Machine-learning estimates, not calculations

[ML-predicted r2SCAN+rVV10] B2 PrMg(110) on a tetragonal NbPd3(112) substrate: work of separation W_sep = 2.97 J/m^2
[ML-predicted r2SCAN+rVV10] fcc Pt(100) on a tetragonal TiAlN2(110) [rock salt (100)] substrate: work of separation W_sep = 3.29 J/m^2
[ML-predicted r2SCAN+rVV10] antiperovskite Ti3InN(110) on a tetragonal AgInSe2(110) substrate (remark: this method failed a lab check: work of separation): work of separation W_sep = 2.84 J/m^2
[ML-predicted r2SCAN+rVV10] P6/mmm ThNi2(0001) on Pm-3m YPt3(110): work of separation W_sep = 4.49 J/m^2
[ML-predicted r2SCAN+rVV10] rhombohedral InF3(0001) on a rhombohedral RbNdSe2(0001) substrate: work of separation W_sep = 0.8 J/m^2
[ML-predicted r2SCAN+rVV10] Cu(001) bonded to SrMoO4(001) (scheelite structure) (remark: this method failed a lab check: a work of adhesion's change between two substrates): work of separation W_sep = 0.69 J/m^2
[ML-predicted r2SCAN+rVV10] orthorhombic TaNi3(010) on a bcc Nb(111) substrate: work of separation W_sep = 4.98 J/m^2
[ML-predicted r2SCAN+rVV10] orthorhombic V6Si5(011) on an orthorhombic Co2Si(101) substrate: work of separation W_sep = 4.71 J/m^2
[ML-predicted r2SCAN+rVV10] tetragonal MoSi2(110) on a B2 ErMg(100) substrate: work of separation W_sep = 3.16 J/m^2
[ML-predicted r2SCAN+rVV10] rhombohedral Bi3Se4(0001) on a rhombohedral Bi(01-12) substrate: work of separation W_sep = 0.28 J/m^2
[ML-predicted r2SCAN+rVV10] scheelite-type ZrGeO4(001) on a delafossite CuCrO2(11-20) substrate: work of separation W_sep = 1.06 J/m^2
[ML-predicted r2SCAN+rVV10] tetragonal MoO2(001) on a tetragonal Ti5Se4(110) substrate: work of separation W_sep = 1.51 J/m^2
[ML-predicted r2SCAN+rVV10] kagome CoSn(0001) on an orthorhombic CrB(111) substrate: work of separation W_sep = 4.08 J/m^2
[ML-predicted r2SCAN+rVV10] orthorhombic ScSi(010) on a cubic TiIr3(110) substrate: work of separation W_sep = 5.27 J/m^2
[ML-predicted r2SCAN+rVV10] trigonal NiTe2(0001) on an α-Bi2Ti4O11(201) substrate (remark: this method failed a lab check: work of separation): work of separation W_sep = 0.3 J/m^2
[ML-predicted r2SCAN+rVV10] P6/mmm ThNi2(0001) on Pnnm Ti2Se(010): work of separation W_sep = 3.61 J/m^2
[ML-predicted r2SCAN+rVV10] CsCl-type PrCd(110) on a tetragonal CoSn2(100) substrate: work of separation W_sep = 1.87 J/m^2
[ML-predicted r2SCAN+rVV10] rhombohedral Bi2Te3(0001) on a monoclinic In6S7(101) substrate: work of separation W_sep = 0.23 J/m^2
[ML-predicted r2SCAN+rVV10] trigonal Rb2PtC2(10-10) on a hexagonal AlN(11-20) substrate: work of separation W_sep = 0.43 J/m^2
[ML-predicted r2SCAN+rVV10] D022 NbGa3(101) on a rhombohedral Al2O3(01-12) substrate (remark: this method failed a lab check: work of separation): work of separation W_sep = 1.05 J/m^2
[ML-predicted r2SCAN+rVV10] tetragonal Hf3Si2(111) on a γ-Li3PO4(100) substrate (remark: this method failed a lab check: work of separation): work of separation W_sep = 0.83 J/m^2
[ML-predicted r2SCAN+rVV10] P63/mcm Sc5Si3(10-10) on P21/m Bi2In4S9(001) (remark: this method failed a lab check: work of separation): work of separation W_sep = 2.92 J/m^2
[ML-predicted r2SCAN+rVV10] hexagonal Co(10-10) on a cubic MgAg(100) substrate: work of separation W_sep = 2.72 J/m^2
[ML-predicted r2SCAN+rVV10] Pm-3m TiTc(110) on P6/mmm FeSn(20-21): work of separation W_sep = 3.67 J/m^2
[ML-predicted r2SCAN+rVV10] orthorhombic BaAg2(011) on a cubic Fe3O4(111) substrate: work of separation W_sep = 1.48 J/m^2
[ML-predicted r2SCAN+rVV10] tetragonal PaAs2(001) on a tetragonal ZnGa2Te4(001) substrate (remark: this method failed a lab check: work of separation): work of separation W_sep = 0.74 J/m^2